Estimates, from a fitted model

# ML-estimated band-gap energy [eV]; ML-estimated formation energy [eV atom⁻¹]; ML-estimated static dielectric constant
K2Al3AgTe6 | 1.95, -0.78, 9.9
BaCa4Te5 | 3.34, -1.91, 11.0
Zn0.9Ti0.1O | 3.42, -1.96, 9.9
SrZnS2O8 | 6.91, -2.11, 8.3
C0.9Si0.1 | 4.38, 0.07, 6.8
Bi3Fe6H66C24O3Cl17 | 2.58, -0.31, 4.62
LaSeO4 | 5.20, -2.35, 13.0
Zn0.99Cd0.01S [P63mc, No. 186] | 3.65, -1.06, 8.3
Cd3Ag2SnTe4Se2 | 0.79, -0.37, 13.3
SrTa2Ti2O11 | 3.30, -3.23, 76
KSc5Se8 | 1.41, -1.87, 17.2
AlInSe3 | 2.33, -0.89, 10.4
K2Sn(AsSe3)2 | 1.50, -0.61, 16.4
LiHoO2 | 6.10, -3.24, 12.8
BaCo2La2O7 | 1.38, -2.68, 24.2
Lu2Na2O23Tb2Te8 | 3.85, -2.03, 14.2
BaPClO2 | 5.50, -2.69, 8.2
LiAlFeO3 | 3.01, -2.52, 11.9
La4Er2FeBi2S13 | 0.99, -1.78, 27.1
Si0.8As0.2 | 0.95, -0.06, 12.7
Gd2Ge0.96C0.04Br2 | 0.39, -1.62, 17.2
HgCr1.9Er0.1Se4 | 0.71, -0.64, 16.2
Cu1.64Ag0.41Mn0.98Sn0.99Se4 | 1.19, -0.45, 12.2
MnTeO4 | 2.52, -1.54, 11.3
Ga0.26Sb1.74Se0.15 | 0.41, -0.10, 38.8
Sn3AuF9 | 3.35, -2.22, 13.5
Tb0.7Lu0.3VO4 | 3.55, -3.16, 11.0
Al4Cl2O5 | 7.48, -3.09, 7.1
Fe3P0.3Nb0.7O7 | 2.19, -2.03, 19.0
Rb4MnRhBr9 | 1.91, -1.48, 6.4
Mn4TeSe3 | 2.62, -0.74, 10.5
Na2Cs0.06Cu0.94SbS3 | 1.79, -0.79, 13.4